## BaSr$_3$F$_8$ (I4/mmm, tetragonal)
ML-PBEsol+U results
static dielectric constant ε$_0$: 7.2